# Neural-network predictions for materials that may not exist

[ML-r²SCAN] Ni6Te7Zr2 (#109): highest plasma frequency = 2.53 eV